Machine-learning estimates, not calculations

1. tetragonal strontium titanium trioxide, tantalum interstitial migration, triply positive: estimated HSE06 migration barrier 2.28 eV
2. monoclinic gallium sesquioxide, (Ni_i + Sc_Ga) complex: ML-estimated HSE06 binding energy (positive = bound) for Sc_Ga^× + Ni_i^•• ⇌ (Sc_Ga–Ni_i)^•• 0.05 eV
3. 4H-carborundum, vanadium replacing silicon next to silver replacing silicon: ML-predicted HSE06 (remark: shallow levels aren't counted) triple acceptor level (2-/3-) above E_v 2.58 eV
4. theta-Al2O3 [C2/m], As on O's site next to Zn on Al's site: surrogate HSE06 binding energy (positive = bound) for As_O^• + Zn_Al′ ⇌ (As_O–Zn_Al)^× 1.1 eV
5. monoclinic hafnium(IV) oxide [P21/c], (F_i + Si_O) complex: ML-estimated HSE06 binding energy (positive = bound) for Si_O^× + F_i′ ⇌ (Si_O–F_i)′ 1.49 eV
6. α-quartz silicon(IV) oxide [P3221], (N_O + Be_Si) complex: ML-predicted HSE06 binding energy (positive = bound) for Be_Si^× + N_O^× ⇌ (Be_Si–N_O)^× 2.83 eV
7. wurtzite gallium mononitride, vanadium in an interstitial position next to boron replacing gallium: ML-estimated HSE06 binding energy (positive = bound) for E_F = E_v + E_g/2 1.22 eV
8. monoclinic ZrO2 [P21/c], Cd on Zr's site next to Cl on O's site: ML-estimated HSE06 binding energy (positive = bound) for Cd_Zr′′ + Cl_O^× ⇌ (Cd_Zr–Cl_O)′′ 1.11 eV